These calculated values have been blurred a little, so none is exact.

According to approximate r²SCAN, the vacancy formation energy for Zn migration by the vacancy mechanism in Al (Fm-3m, fcc, on Al's site, paired with a vacancy of Al) equals about 1.15 eV.
Evaluating the electron barrier for Ag(111)/ferroelectric orthorhombic ZrO2(210) (remark: this method failed a lab check: a barrier's change between two metals on one substrate) with approximate r²SCAN+rVV10 with HSE06 band edges gives 2.0 eV.
With approximate r²SCAN+rVV10 with HSE06 band edges, the electron barrier for Ti2O(0001)/RbLaS2(0001) (remark: this method failed a lab check: a barrier's change between two metals on one substrate) is 3.11 eV.
For F-43m TiNiSn(110) on P4mm PbTiO3(100), the valence offset (film less substrate) at the approximate r²SCAN+rVV10 with HSE06 band edges level of theory is about 2.20 eV.
